formula	method	remark	mass density [g/cm³]
amorphous Al70Hf24Nb6 oxide	ML-r2SCAN+rVV10	a learned potential made the glass	5.20
melt-quenched amorphous Bi–Sr–Ta–O (25.8 at.% Bi, 13.3 at.% Sr, 2.5 at.% Ta and 58.3 at.% O)	ML-r2SCAN+rVV10	a learned potential made the glass	7.08
melt-quenched amorphous Si–Ta–P–O (19.1 at.% Si, 11 at.% Ta, 1.3 at.% P and 68.7 at.% O)	ML-r2SCAN+rVV10	a learned potential made the glass	4.12
melt-quenched amorphous Na–Si–O (22.8 at.% Na, 21.9 at.% Si and 55.3 at.% O)	ML-r2SCAN+rVV10	a learned potential made the glass	2.43
amorphous Hf70Y30 oxynitride with 58% N	ML-r2SCAN+rVV10	a learned potential made the glass	8.52
melt-quenched amorphous Al–La–Ti–O (16 at.% Al, 12.6 at.% La, 9.5 at.% Ti and 61.9 at.% O)	ML-r2SCAN+rVV10	a learned potential made the glass	4.59
a-CaZrFe (atomic ratio Ca:Zr:Fe = 75:17:8)	ML-r²SCAN	a learned potential made the glass	2.22
amorphous Si53Y24Zr23 oxynitride with 18% N	ML-r2SCAN+rVV10	a learned potential made the glass	3.95
melt-quenched amorphous Hf–Y–O–N (32.3 at.% Hf, 4 at.% Y, 49.7 at.% O and 14 at.% N)	ML-r2SCAN+rVV10	a learned potential made the glass	9.31
melt-quenched amorphous Zr–Pb–O (24 at.% Zr, 14.1 at.% Pb and 62 at.% O)	ML-r2SCAN+rVV10	a learned potential made the glass	6.49
melt-quenched amorphous ScSbS (atomic ratio Sc:Sb:S = 34:18:48)	ML-r2SCAN+rVV10	a learned potential made the glass	3.88
melt-quenched amorphous Hf–Ge–O (27 at.% Hf, 6.3 at.% Ge and 66.7 at.% O)	ML-r2SCAN+rVV10	a learned potential made the glass	8.48
melt-quenched amorphous Si–La–Zr–O (25.9 at.% Si, 4.8 at.% La, 3.4 at.% Zr and 65.9 at.% O)	ML-r2SCAN+rVV10	a learned potential made the glass	3.17
amorphous Si52Nb44Zr4 oxide	ML-r2SCAN+rVV10	a learned potential made the glass	3.19
melt-quenched amorphous AsTeSe (atomic ratio As:Te:Se = 45:25:30)	ML-r2SCAN+rVV10	a learned potential made the glass	4.87
melt-quenched amorphous Hf–Sn–Si–In–O (11.6 at.% Hf, 9.2 at.% Sn, 8.9 at.% Si, 4.4 at.% In and 65.9 at.% O)	ML-r2SCAN+rVV10	a learned potential made the glass	6.42
melt-quenched amorphous GeTeSe (atomic ratio Ge:Te:Se = 5:56:39)	ML-r2SCAN+rVV10	a learned potential made the glass	5.21
melt-quenched amorphous GeSiS (atomic ratio Ge:Si:S = 29:45:26)	ML-r2SCAN+rVV10	a learned potential made the glass	3.23
melt-quenched amorphous BaSiB (atomic ratio Ba:Si:B = 8:5:87)	ML-r²SCAN	a learned potential made the glass	4.59
melt-quenched amorphous Hf–O–N (38.6 at.% Hf, 30.1 at.% O and 31.3 at.% N)	ML-r2SCAN+rVV10	a learned potential made the glass	10.16
amorphous W91N9 oxide	ML-r2SCAN+rVV10	a learned potential made the glass	5.32
melt-quenched amorphous La–Si–Y–Hf–O–N (29.4 at.% La, 6.3 at.% Si, 3.8 at.% Y, 2.5 at.% Hf, 39.5 at.% O and 18.6 at.% N)	ML-r2SCAN+rVV10	a learned potential made the glass	6.02
melt-quenched amorphous Hf–Ti–Lu–O (21.2 at.% Hf, 10.8 at.% Ti, 1.7 at.% Lu and 66.4 at.% O)	ML-r2SCAN+rVV10	a learned potential made the glass	7.85
melt-quenched amorphous Ta–Zr–Al–O (17.8 at.% Ta, 11.3 at.% Zr, 1.5 at.% Al and 69.4 at.% O)	ML-r2SCAN+rVV10	a learned potential made the glass	6.83